CaAl$_{2}$O$_{4}$ (calcium monoaluminate) (Fddd) by ML-r2SCAN => r2SCAN electronic dielectric constant 2.88
Li$_{3}$SiS (R$\bar{3}$m) by ML-r2SCAN => r2SCAN electronic dielectric constant 6.08
PuSn$_{2}$H$_{6}$F$_{3}$ (P2$_{1}$/c) by ML-HSE06 => high-frequency relative permittivity 3.68
Ba$_{2}$InGaO$_{5}$ (barium indium gallium oxide) (Imma) by ML-r2SCAN => high-frequency relative permittivity 3.97
ZnNiHf2O6 (C2/c) by ML-HSE06 => high-frequency relative permittivity 4.04
ScSbO$_{3}$ (P2$_{1}$/c) by ML-r2SCAN => r2SCAN electronic dielectric constant 4.47
BaGaP2N5 (P212121) by ML-HSE06 => high-frequency relative permittivity 4.21
Li$_{2}$ZnCTeSe$_{3}$ (Cm) by ML-HSE06 => high-frequency relative permittivity 5.15
Ra$_{3}$Nb$_{2}$Tl$_{3}$VO$_{12}$ (P1) by ML-r2SCAN => r2SCAN electronic dielectric constant 4.44
BaNb$_{2}$O$_{6}$ (barium metaniobate) (P$\bar{3}$1m) by ML-r2SCAN => r2SCAN electronic dielectric constant 4.00
Ba$_{3}$LaCuAs$_{4}$ (barium lanthanum copper arsenide) (Pc) by ML-HSE06 => high-frequency relative permittivity 10.7
KScCr2O8 (P-3m1) by ML-HSE06 => high-frequency relative permittivity 3.15